# Neural-network predictions for materials that may not exist

compound	symmetry	system	functional	remark	result
Cs1 Mg4 P3	P4/mmm	-	ML-HSE06	-	predicted bandgap 2.01 eV
Cu3 Mg5 N6 Nb1	C2	-	ML-HSE06	-	predicted bandgap 1.97 eV
Ba1 Br1 N1 Sr1	R3m	-	ML-r²SCAN	-	elastic shear modulus 24.2 GPa
As1 La4 Se2 Te1	P2	-	ML-r2SCAN+rVV10	-	ΔE_f -2.06 eV atom⁻¹
Ca4YIn3Pt2	Fm-3m	-	ML-r²SCAN	-	bulk modulus 51.8 GPa
Ca3 P1 Sb1	Cmcm	-	ML-HSE06	-	predicted bandgap 1.01 eV
amorphous Si17.9Al11.7P4.8O65.5	-	-	ML-r2SCAN+rVV10	a learned potential made the glass	density 2.38 g/cm3
Cd3 Mg3 O8 Zn2	R3m	temperature: 300	ML-r2SCAN+rVV10	-	mean κ_lat at 300 K with no phonon–isotope scattering (r2SCAN phonon BTE) 11.5 W/m·K
Ca1 Ga6 Se10	C2	temperature: 300	ML-r2SCAN+rVV10	-	mean κ_lat at 300 K with no phonon–isotope scattering (r2SCAN phonon BTE) 1.56 W/m·K
Al3Sc(111)–Sc2Si2O7(110) interface	-	-	ML-r2SCAN+rVV10 with HSE06 band edges	-	E_c − E_F at the interface 1.51 eV
BiGa2(PO4)3	C2	neutral O vacancy, O-rich	ML-r2SCAN+U	-	E_f 4.04 eV
As1 Ca2 O6 Sc1	Cmc2_1	-	ML-r²SCAN	-	average electron effective mass 0.61 m_0
NaBr(110) on a BaSnF6(01-12) substrate	-	-	ML-r2SCAN+rVV10 with HSE06 band edges	-	valence band offset of NaBr with respect to BaSnF6 3.89 eV
crystalline NbPd on amorphous ZrO2	-	-	ML-r²SCAN	a learned potential made the glass; this method failed a lab check	effective workfunction Φ_eff 3.94 eV
two-layer CoI2	-	-	ML-r2SCAN+rVV10	this method failed a lab check	energy per unit area required to separate the layers 0.217 J/m2
amorphous cobalt-silicon-boron (52 at.% Co, 7 at.% Si and 41 at.% B)	-	-	ML-r²SCAN	a learned potential made the glass	density 7.24 g/cm3